Neural-network predictions for known or invented materials:

[ML-r2SCAN+U+rVV10] potassium orthovanadate (Pnma): shear modulus μ = 16.8 GPa
[ML-HSEsol] CdInSiP3 (C2221) (remark: without LO-TO splitting): top zone-centre optical mode = 487 cm-1
[ML-r2SCAN+U] La2ZnScO6 (P21/c), (010) face: specific surface energy = 0.99 J/m2
[ML-DFT-r2SCAN] K3IrF7 (Cm): predicted energy band gap = 0.59 eV
[ML-r2SCAN+rVV10] a-TiO2–Al2O3–SiO2 (73.6 mol% TiO2, 9.9 mol% Al2O3, 16.5 mol% SiO2) (remark: a learned potential made the glass): tensile modulus = 115 GPa
[ML-DFT-r2SCAN] Ho3TmIn2Pd9Au (Pm) (remark: 4f levels left out): predicted energy band gap = 0.00 eV
[ML-DFT-r2SCAN] Hf2CPo (P63/mmc): formation energy from the elements = -0.69 eV atom⁻¹
[ML-DFT-r2SCAN] W with Pt in solid solution (650 K): free energy of solute segregation to grain boundaries = -1.74 eV
[an ML model of an optimally tuned hybrid with spin-orbit coupling] Ti2Pd2SnGe (Pm): predicted energy band gap = 0.64 eV
[ML-DFT-r2SCAN] CrIr4In (C2/m): B0 = 256 GPa
[ML-r2SCAN+rVV10] amorphous B52Si48 oxide (remark: a learned potential made the glass): mass density = 2.05 g/cm³
[ML-DFT-r2SCAN] crystalline W3YN4/a-Al2O3 (remark: a learned potential made the glass): unrelaxed work of separation = 1.62 J/m2
[ML-HSE06+SOC] In0.5Al0.125Ga0.375As/HgZnSe (37.5% Hg) heterojunction, strained to Si0.5Ge0.5 (110) (remark: this method failed a lab check): conduction band offset (Hg0.375Zn0.625Se relative to In0.5Al0.125Ga0.375As) = -0.38 eV
[ML-DFT-r2SCAN] LiLuS2 (R-3m): effective mass of electrons = 0.48 m_e
[ML-DFT-HSE06] Hf2Co2Cu8S11 (P4/n), Cl dopant on a S site (remark: further charges may be stable): (0/1+) level relative to the valence band maximum = 0.98 eV
[ML-DFT-HSE06] BaCaMgTe3 (Pnma), Al on Ca's site (remark: further charges may be stable): (1−/0) level relative to the valence band maximum = 1.80 eV